ML estimates for known or invented materials

With ML-r²SCAN, we obtain for a dilute Te impurity in W (Pm$\bar{3}$n, No. 223) a solution energy E$_{sol}$ (elemental solute reference) of 3.0 eV.

Calculations on a (100) slab of BiRhLa (Pnma, No. 62) with ML-r²SCAN yield a surface energy per unit area of 0.9 J m⁻².

Calculations on monolayer InSe on RhTe2 with ML-r2SCAN+rVV10 with HSE06 band edges (remark: this method failed a lab check) yield an n-type SBH of 0.9 eV.

With ML-r²SCAN, we obtain for W$_2$TeSe$_3$ (R3m, No. 160) an effective mass of holes of 0.9 mₑ.

Calculations on crystalline V3WN4 on amorphous Al2O3 with ML-r²SCAN (remark: a learned potential made the glass; this method failed a lab check) yield a Φ$_m$,eff of 3.7 eV.

With ML-HSE06+SOC, we obtain for AlP/GaAs$_{1-x}$P$_x$ (x = 0.3125) (substrate: AlP(001)) (remark: this method failed a lab check) a ΔE$_c$ (GaAs$_{0.6875}$P$_{0.3125}$ relative to AlP) of 0.6 eV.

With ML-PBEsol, we obtain for the (111) surface of Zr3Co4Ga2 (C2/m) a surface energy per unit area of 2.0 J m⁻².

With ML-HSE06 with spin-orbit coupling, we obtain for V$_2$Ra$_2$Te$_3$ (R$\bar{3}$m, No. 166) an estimated E$_{gap}$ of 0.3 eV.

Calculations on amorphous Si0.8In0.2O1.9 on 4H-SiC with ML-r2SCAN with hybrid band edges (remark: a learned potential made the glass; this method failed a lab check) yield a ΔE$_c$ (Si$_{0.8}$In$_{0.2}$O$_{1.9}$ relative to 4H-SiC) of 0.8 eV.

With ML-r²SCAN, we obtain for Ba$_2$AuNi (P$\bar{3}$m1, No. 164) an estimated E$_{gap}$ of 0.0 eV.

With ML-RPBE, we obtain for the (001) surface of AlCu5 (C2/m) an E$_{ad}$ of H using RPBE of 0.0 eV.

With ML-r2SCAN+rVV10, averaged at 300 K, we obtain for Be$_2$HgS$_3$ (Fdd2, No. 43) a direction-averaged hole mass of 0.9 mₑ.

Calculations on a film of cubic CaTe (100) on rhombohedral MgCN$_2$ (01$\bar{1}$2) with ML-r2SCAN+rVV10 (remark: this method failed a lab check) yield an interfacial work of separation of 0.4 J m⁻².

With ML-r2SCAN+rVV10, we obtain for an Au (111) coating on Al-ended AlB$_2$ (10$\bar{1}$4) (remark: this method failed a lab check) an interfacial work of separation of 2.4 J m⁻².

With ML-r²SCAN, we obtain for Hf$_8$N$_7$ (Fm$\bar{3}$m, No. 225) an electrical resistivity at 300 K of 45 μΩ·cm.

Calculations on WPbO$_3$ (I$\bar{4}$3m, No. 217) with ML-PBE0 yield an ion-clamped dielectric constant of 10.

Calculations on amorphous 80P$_2$O$_5$-20Li$_2$O (mol%) with ML-r2SCAN with HSE06's shift (remark: a learned potential made the glass; this method failed a lab check) yield an estimated Tauc bandgap E$_g$ of 7.4 eV.

Calculations on Nb on Hf's site in Hf3ZrO8 (P-1) (in the growth that favours it most) with ML-r2SCAN with HSE06 band edges (remark: further charges may be stable) yield a formation energy (E$_F$ = E$_g$/2) of 0.1 eV.

Calculations on Cd$_2$CrTa$_4$Sr$_6$N$_{13}$ (P6$_3$/mcm, No. 193) with ML-r²SCAN yield an enthalpy of formation of -1.1 eV per atom.

Calculations on Bi$_2$O$_5$Se (P1, No. 1) with ML-HSE06 yield an ion-clamped dielectric constant of 4.8.

With ML-r2SCAN+U, we obtain for WFeMn$_2$O$_6$ (P1, No. 1) (remark: without LO-TO splitting) an ω$_{max}$(Γ) of 780 cm^-1.

With ML-r²SCAN, we obtain for Cu$_2$BaH$_6$ (P6/mmm, No. 191) a G-modulus of 25 GPa.

Calculations on a dilute Fe impurity in Ir (P6$_3$/mmc, No. 194) with ML-r²SCAN yield a solution energy E$_{sol}$ (elemental solute reference) of -0.4 eV.

With ML-r2SCAN, quasi-harmonic to first order, we obtain for La4VCo2CuAu2 (Pmm2) a mean linear thermal expansion coefficient at 300 K from r2SCAN of 12 ppm/K.